## BaAgP (10-10) covered by δ-NbN (100)
ML-r²SCAN+rVV10 with HSE06 band edges results
remark: this method failed a lab check
Ec − EF at the interface: 0.34 eV

## SrHfO3 (010) covered by Na (100)
ML-r²SCAN+rVV10 with HSE06 band edges results
remark: this method failed a lab check
Ec − EF at the interface: 0.74 eV

## Fm-3m Ir(100) on I4/mmm Ca4P2O(001)
ML-r²SCAN+rVV10 with HSE06 band edges results
remark: this method failed a lab check
Ec − EF at the interface: 0.26 eV

## Pm-3m BaMoO3(111) on Cm ScAl3N4(010) [wurtzite (11-20)]
ML-r²SCAN+rVV10 with HSE06 band edges results
remark: this method failed a lab check
Ec − EF at the interface: 2.09 eV